Surrogate-model predictions

Q: What does ML-estimated HSE06 give for a complex of Zn substituting for Hf and As occupying one O site at nearest-neighbour separation in Hf0.5Zr0.5O2 in hafnia's polar orthorhombic form, with Hf and Zr in alternate (001) planes (remark: shallow levels aren't counted)?
A: The thermodynamic charge transition level (+6/+5) from the valence band is 0.03 eV.

Q: What does ML-estimated HSE06 give for C-site vanadium adjacent to Si-site Mg in 4H-SiC (remark: shallow levels aren't counted)?
A: The transition level above valence band (0/-1) is 1.41 eV.

Q: What does surrogate HSE06 give for Be at a site normally held by In and the Zn-on-In substitution side by side in bixbyite In2O3?
A: The neutral complex dissociation energy is 1.09 eV.

Task: estimate the surrogate HSE06 result for a complex of a chromium interstitial and a lithium interstitial in diamond cubic Si.
Answer: energy released by the reaction Cr_i(+1) + Li_i(+1) → Cr_i–Li_i(+2) -0.17 eV

Task: estimate the ML-predicted HSE06 result for a complex of a B_Si substitution and bromine substituting for oxygen in α-quartz SiO2 (remark: shallow levels aren't counted).
Answer: transition level above valence band (+1/0) 0.71 eV

Task: estimate the estimated HSE06 result for Ba on Hf's site next to Be on Hf's site in monoclinic HfO2.
Answer: binding energy associated with Ba_Hf(0) + Be_Hf(0) → Ba_Hf–Be_Hf(0) 2.59 eV

Task: estimate the ML-HSE06 result for W on the Al site paired with a Al vacancy carrying total charge 0 in Al2O3 (corundum).
Answer: long-range migration barrier 3.01 eV

Q: What does ML-predicted HSE06 give for interstitial Be next to interstitial F in wurtzite GaN (P63mc)?
A: The complex binding energy, Be_i(+2) + F_i(-1) → Be_i–F_i(+1) is 1.62 eV.

Task: estimate the surrogate HSE06 result for the nearest-neighbour pair of one Te atom in place of a host S atom and Sc at a site normally held by Mo in molybdenite (MoS2) (P63/mmc).
Answer: binding energy of the neutral pair 0.41 eV

Task: estimate the surrogate HSE06 result for the first-neighbour pair formed by Si on the Al sublattice and Sn at a site normally held by Al in wurtzite AlN (remark: shallow levels aren't counted).
Answer: 0/-2 ionization level above the VBM 5.42 eV